# ML estimates for known or invented materials

crystal & theory & remark & work of interfacial separation per unit area [J m⁻²] \\
\hline
Al₃Sc(111) deposited on CaF₂(110) & ML-r2SCAN+rVV10 & this method failed a lab check & 0.57 \\
In(101) deposited on SrMoO₃(110) & ML-r2SCAN+rVV10 & this method failed a lab check & 0.96 \\
Cu₃Au(111) deposited on Hf-ended SrHfO₃(010) & ML-r2SCAN+rVV10 & this method failed a lab check & 1.14 \\
Hf(0001) deposited on TiSi-ended Ti₅Si₃(0001) & ML-r2SCAN+rVV10 & this method failed a lab check & 3.86 \\
AgMg(110) on GeO2(0001) (quartz structure) & ML-r2SCAN+rVV10 & this method failed a lab check & 0.72 \\
Pd(001) deposited on TiO2-ended BaTiO₃(001) & ML-r2SCAN+rVV10 & this method failed a lab check & 1.60 \\
RuAl(110) on In2O3(110) (bixbyite structure) & ML-r2SCAN+rVV10 & this method failed a lab check & 2.05 \\
Ce(111) deposited on TaB(101) & ML-r2SCAN+rVV10 & this method failed a lab check & 3.51 \\
Na(110) deposited on brookite-type TiO₂(001) & ML-r2SCAN+rVV10 & this method failed a lab check & 1.25 \\
W(110) deposited on B-ended W₂B(001) & ML-r2SCAN+rVV10 & this method failed a lab check & 5.68 \\
Ag(001) on CuAlO2(01−12) (delafossite structure) & ML-r2SCAN+rVV10 & this method failed a lab check & 0.91 \\
TiAl(101) deposited on BaWO₄(001) & ML-r2SCAN+rVV10 & this method failed a lab check & 1.13 \\
La(001) deposited on SrMoO₄(001) & ML-r2SCAN+rVV10 & this method failed a lab check & 1.68 \\
Re(0001) deposited on VB(111) & ML-r2SCAN+rVV10 & this method failed a lab check & 5.44 \\
Os(0001) deposited on Ta-ended TaB₂(0001) & ML-r2SCAN+rVV10 & this method failed a lab check & 6.41 \\
CoAl(110) deposited on Mo₂C(111) & ML-r2SCAN+rVV10 & this method failed a lab check & 3.30 \\
Pb(111) on TiAl-ended Ti3AlC(001) (antiperovskite structure) & ML-r2SCAN+rVV10 & this method failed a lab check & 1.62 \\
Cu₃Au(111) deposited on Ta₂B(101) & ML-r2SCAN+rVV10 & this method failed a lab check & 3.76 \\
Sn(100) deposited on WSi₂(001) & ML-r2SCAN+rVV10 & this method failed a lab check & 1.71 \\
Co(0001) deposited on LiNbO₃(11−20) & ML-r2SCAN+rVV10 & this method failed a lab check & 1.31 \\
Cu(111) deposited on CaZrO₃(001) & ML-r2SCAN+rVV10 & this method failed a lab check & 1.10 \\
Sb(0001) deposited on Mo-ended SrMoO₃(001) & ML-r2SCAN+rVV10 & this method failed a lab check & 0.94 \\
Ag(111) deposited on ReB₂(10−10) & ML-r2SCAN+rVV10 & this method failed a lab check & 2.74 \\
Rh(001) deposited on Li₃PO₄(110) & ML-r2SCAN+rVV10 & this method failed a lab check & 0.72 \\
CoAl(110) deposited on CaF₂(110) & ML-r2SCAN+rVV10 & this method failed a lab check & 0.53 \\
Ce(111) deposited on B-ended TiB₂(0001) & ML-r2SCAN+rVV10 & this method failed a lab check & 5.15 \\
Pt(111) deposited on NbO(110) & ML-r2SCAN+rVV10 & this method failed a lab check & 4.04 \\
Cu(001) deposited on MgO(001) & ML-r2SCAN+rVV10 & this method failed a lab check & 0.79 \\
RuAl(110) deposited on PbO(001) & ML-r2SCAN+rVV10 & this method failed a lab check & 0.98 \\
TiN(001) deposited on RhSi(110) & ML-r2SCAN+rVV10 & this method failed a lab check & 1.67 \\
Ir(001) deposited on MoN(10−11) & ML-r2SCAN+rVV10 & this method failed a lab check & 4.68 \\
Ir(111) on Pt2Si(101) (ThH2 structure) & ML-r2SCAN+rVV10 & this method failed a lab check & 3.23 \\